crystal & space group & method & specific isochoric heat capacity c_v at T = 298 K [kJ/(kg K)] \\
\hline
GeMoS₄ & P3̄m1 & ML-r2SCAN+rVV10 & 0.438 \\
Rb3PS4 & Pnma & ML-r2SCAN+rVV10 & 0.431 \\
La₉Co₃Ni₂Pt₉W & P3m1 & ML-r2SCAN meta-GGA & 0.168 \\
Sr₃BiO₃Cl₃ & I4/mmm & ML-r2SCAN+rVV10 & 0.358 \\
Hf4AlGe7 & I-4m2 & ML-r2SCAN meta-GGA & 0.225 \\
AgIn(MoO₄)₂ & C2/m & ML-r2SCAN meta-GGA & 0.419 \\
NiBi₃S₆ & R3̄ & ML-r2SCAN meta-GGA & 0.267 \\
SrCa3Ge2 & Pmc21 & ML-r2SCAN meta-GGA & 0.407 \\
SbAsOSeS & P21 & ML-r2SCAN meta-GGA & 0.346 \\
Pd₂PtSe₄O₂ & P2/m & ML-r2SCAN meta-GGA & 0.268 \\
Sc₃P₂S & Immm & ML-r2SCAN meta-GGA & 0.576 \\
HgCl2 & R-3m & ML-r2SCAN+U+rVV10 & 0.264 \\